Learned estimates of DFT results for real and hypothetical materials:

NiOs2 [P-3m1], diffusion of interstitial Os, path: the easiest by ML-r2SCAN on a learned potential's paths → migration barrier 0.77 eV
CdGeN2 [Pna2_1], Sb substituting for Ge by ML-r2SCAN with HSE06 band edges (remark: further charges may be stable) → trap level E_t − E_v (0/+1) 2.21 eV
TiSnP2TeO12 [P-1] by ML-r2SCAN+U+rVV10 → shear modulus G 50 GPa
Gd2HfB4 [P21/m] by ML-r2SCAN+rVV10, from the Fermi surface → average plasma frequency ω_p 2.86 eV
P63/mmc TaS2(0001) on P63/mmc Ru(10-10) by ML-r2SCAN+rVV10 (remark: this method failed a lab check) → work per unit area to separate the interface into two free surfaces 2.42 J m⁻²
Os(0001)/fluorite-structured ThO2(110) by ML-r2SCAN+rVV10 with HSE06 band edges → Φ_Bn 3.29 eV
H in W at 650 K by ML-r2SCAN → segregation free energy at grain boundaries (ΔF_seg) -1.41 eV
Pd3B(001) (Pnma)/MgGeAs2(110) (I-42d) stack by ML-r2SCAN+rVV10 with HSE06 band edges (remark: this method failed a lab check) → Φ_Bn 0.81 eV
Y7Ga3SiGe [P4/nmm] by ML-r2SCAN → estimated bandgap 0.00 eV
ZnGa2SnP4 [Cc] by ML-r2SCAN+rVV10, quasi-harmonic to first order → mean linear thermal expansion coefficient at room temperature from r2SCAN 5.4 ×10⁻⁶ K⁻¹
(H3O)K(HSeO4)2 [P2_1/c] by ML-r2SCAN → electron effective mass m* 0.68 m₀
V4Al3 [I4/mmm], (211) surface by ML-r2SCAN → WF 4.07 eV